Q: What does ML-r2SCAN + SOC give for Rb3SiF7 (#119)?
A: The bandgap (r2SCAN, SOC included) is 6.94 eV.

Q: What does ML-r2SCAN give for Ga3Ru7 (Amm2)?
A: The elastic anisotropy (universal index) is 0.205.

Task: estimate the ML-r2SCAN+rVV10 shifted to the HSE06 gap result for KNpSe2Cl (#216).
Answer: refractive index in the long-wavelength limit 2.20

Task: estimate the ML-r2SCAN result for RaNi3Zr4O12 (#6).
Answer: highest thickness coupling coefficient k_t² 0.70 %